Surrogate-model predictions

Cmcm VB(001) covered by P42/mnm CrO2(110) | estimated r2SCAN+rVV10 | work of separation: 3.37 J/m²
P4/nmm BiOF(001) covered by P42/n Nb3Si(100) | estimated r2SCAN+rVV10 (remark: this method failed a lab check: work of separation) | work of separation: 1.36 J/m²
P4/mbm Mo3B2(110) covered by Fm-3m Pb(111) | estimated r2SCAN+rVV10 | work of separation: 2.6 J/m²
Pt(111) on Li2O(110) (antifluorite structure) | estimated r2SCAN+rVV10 (remark: this method failed a lab check: a work of adhesion's change between two substrates) | work of separation: 1.39 J/m²